ML estimates:

Q: What does ML-r2SCAN meta-GGA give for NaCr₃YC₁₈As (space group P3m1)?
A: The bulk modulus K is 108 GPa.